Calculated results with some random noise added

monoclinic hafnia (P2₁/c), Zr-vacancy pair (ZrHf–VHf) by approximate hybrid DFT (HSE06) (remark: the host may rearrange around Zr_Hf–v_Hf(-1); Zr_Hf–v_Hf(-4) may not be converged) => (-/4-) thermodynamic transition level below the conduction band edge 3.64 eV